Surrogate-model predictions for known or invented materials (not calculations)

crystal; space group; functional; remark; maximum zone-center phonon frequency (no LO-TO splitting) [1/cm]
NaU₃O₅S₃; P6̄2m, hexagonal; ML-r²SCAN+rVV10; without LO-TO splitting; 665
K₄SrBr₆; R3̄c, rhombohedral; ML-r²SCAN+rVV10; without LO-TO splitting; 165
CsSr₄YAs₄; P1̄, triclinic; ML-DFT (r2SCAN); without LO-TO splitting; 213
Yb(OH)₂Br; P2₁/m, monoclinic; ML-r²SCAN+rVV10; without LO-TO splitting; 3775
NeFr₇Na₇Po₇; P4/nmm, tetragonal; ML-r²SCAN+rVV10; without LO-TO splitting; 196
CaSn2F6; P-1; ML-r²SCAN+rVV10; without LO-TO splitting; 472
Y₃Ge₂SbS₈; Cm, monoclinic; ML-r²SCAN+rVV10; without LO-TO splitting; 355
Tl2P2S6; Immm; ML-r²SCAN+rVV10; without LO-TO splitting; 640
Zn2CdC3O9; Ibam; ML-DFT (r2SCAN); without LO-TO splitting; 1525
PdIrSe₄; P2/m, monoclinic; ML-r²SCAN+rVV10; without LO-TO splitting; 261
ScBe2Al2B3N10; P-4m2; ML-DFT (r2SCAN); without LO-TO splitting; 1557
Ta₂Nb₆O; I4/mmm, tetragonal; ML-DFT (r2SCAN); without LO-TO splitting; 404
TlIrF₆; R3̄, rhombohedral; ML-DFT (r2SCAN); without LO-TO splitting; 621
Ag₆V₂O₅(AsO₄)₂; C2/c, monoclinic; ML-DFT (r2SCAN); without LO-TO splitting; 916
Li4Mo5O17; P-1; ML-DFT (r2SCAN); without LO-TO splitting; 981
BeNb₃Cu₄Si₆; Immm, orthorhombic; ML-DFT (r2SCAN); without LO-TO splitting; 500
HgZn₃S₄; P4̄3m, cubic; ML-r²SCAN+rVV10; without LO-TO splitting; 318
Ca9Zr2SnO15; P21/c; ML-r²SCAN+U; without LO-TO splitting; 676
HfTeO₂; P6₃/mmc, hexagonal; ML-r²SCAN+rVV10; without LO-TO splitting; 617
K₂AuAs; Cmcm, orthorhombic; ML-r²SCAN+rVV10; without LO-TO splitting; 214
Sr₃V₁₀Cu₂Pd₅O₄₀; P1̄, triclinic; ML-DFT (r2SCAN); without LO-TO splitting; 982
Ca₄Hf₇SiHg₄O₂₄; R3, rhombohedral; ML-r²SCANh; without LO-TO splitting; 816
Hf2IrPdSb2; I-42d; ML-DFT (r2SCAN); without LO-TO splitting; 195
Pb₂TiO₅; R3m, rhombohedral; ML-DFT (r2SCAN); without LO-TO splitting; 729